ML estimates for materials that may not exist (not simulated directly).

| compound | symmetry | system | theory | remark | result |
|---|---|---|---|---|---|
| rock salt-type MgO(110)–Tl(0001) interface | - | - | ML-r²SCAN+rVV10 with HSE06 band edges | - | n-SBH 3.07 eV |
| ordered K0.2Na0.8Cl | R-3m | (01-18) face | ML-r²SCAN | - | surface energy 0.23 J m-2 |
| β-Ga0.75Al1.25O3/β-Ga1.5Al0.5O3 heterostructure (substrate: β-Al0.75In0.5Ga0.75O3(010)) | - | - | an ML model of a dielectric-dependent hybrid + spin-orbit coupling | this method failed a lab check | valence band lineup (β-Al1.25Ga0.75O3 measured from β-Al0.5Ga1.5O3) -0.15 eV |
| Mg3RuO5 (magnesium ruthenium oxide) | Cmc2_1 | - | ML-r²SCAN+U and HSE06 | - | electronic dielectric constant 4.39 |